Surrogate-model predictions for possibly hypothetical materials (not calculations)

Formula; Symmetry; Functional; Bulk modulus B [GPa]
Ho3Ta2NbC6; C2/m, #12; ML-r²SCAN; 222
Y2BC2; I4/mmm; ML-r²SCAN; 122